# Approximate values from a learned model for real and hypothetical materials (not first-principles results)

Q: What does ML-r²SCAN give for the (100) surface of Mg16Sn16SbP31 (C2)?
A: The surface energy is 0.84 J/m2.

Task: estimate the ML-GGA-PBEsol result for the (0001) Be15 Fe1 Pd2 surface (P3m1, no. 156).
Answer: surface energy 2.22 J/m2

Task: estimate the ML-r²SCAN result for the (012) surface of Sr2AuSn3 (Fmmm).
Answer: surface energy 0.60 J/m2

Task: estimate the ML-r2SCAN+rVV10 result for the (0001) Cr3 Te14 Ti3 surface (P3̄, no. 147).
Answer: surface energy 0.19 J/m2

Task: estimate the ML-r²SCAN result for the (101̄1) Ba1 Ho3 Zn2 surface (P6/mmm, no. 191).
Answer: surface energy 0.86 J/m2

Q: What does ML-r²SCAN give for the (201̄) Cu1 Ni2 Pd8 surface (C2/m, no. 12)?
A: The surface energy is 1.70 J/m2.

Task: estimate the ML-r²SCAN result for the (221) surface of Ta11Ti4 (P42/mnm).
Answer: surface energy 2.60 J/m2

Task: estimate the ML-r2SCAN+rVV10 result for the (211) surface of Sc6Cd3Bi2Au3O15 (Amm2).
Answer: surface energy 1.18 J/m2